Surrogate-model predictions

| Compound | System | Method | Binding energy (positive if they attract) (between neutral defects) [eV] |
|---|---|---|---|
| wurtzite ZnO | F_i interstitial beside S on the O site | estimated HSE06 | 0.41 |